Estimates, from a fitted model

# ML-estimated volume modulus [GPa]; ML-estimated formation enthalpy [eV/atom]; ML-estimated Young's modulus [GPa]; ML-estimated Debye temperature θ_D [K]; ML-estimated heat conductivity [W/(m K)]
SrCeTe3, 38.2 -1.64 48 175 0.98
La2ZrO5, 129 -3.83 160 416 3.22
Li4ReSb3 (Cc, monoclinic), 36.7 -0.37 53 230 2.31
Sr2La2BrN3, 71 -1.55 100 285 1.95
SrRe3, 132 0.17 140 210 13.3
Ba0.98Sr0.02CoO2.5, 102 -2.11 110 327 2.02
NdSI, 33.1 -2.11 41 181 1.06
Ho2Al4Cd3Ge2C4, 113 -0.34 170 411 4.83
Ce2B5 (C2/c), 142 -0.65 230 513 20.5
YIr3B, 231 -0.64 270 311 17.4
AlIrCoMo, 243 -0.41 250 355 15.8
Cu6Sn4.9Al0.1, 86 -0.06 100 274 39.3
NaSrF3, 55 -3.70 73 391 2.86
Cs2Ca(CO3)2, 41.3 -2.24 50 277 1.41
MgH2SeO5, 47.9 -1.51 79 440 2.73
Mo0.93F0.07, 263 -0.11 280 409 44.8
Mo3Sb5.95Te1.05, 112 -0.16 150 279 3.75
SmGaMn2, 74 -0.34 110 307 3.15
ZrMoO4, 209 -2.86 250 577 5.2
Hf0.85Zr0.15GaCo2, 177 -0.56 210 373 21.3
AlFe2Te5, 37.1 -0.30 48 192 1.83
RbFeSi2O6, 63 -2.65 90 439 3.43
FeO1.46Se0.54 (Pnnm), 113 -1.22 120 410 3.15
NbSbO2F6, 20.0 -2.63 45 269 1.62
Ni0.7Mn0.3Cr2O4, 198 -2.15 180 535 6.7
Ta2Nb, 193 -0.04 150 256 44.2
Zn3Re2Pb2Se4O17, 38.9 -1.32 50 234 1.08
HfTi2, 103 -0.03 120 286 17.8
Ti2TlC, 145 -0.65 210 433 41.1
Zr5Ca3Nb, 52 -0.01 59 236 10.9
SmMgPO, 98 -2.37 150 417 4.43
NCl, 5.8 0.16 9 143 2.20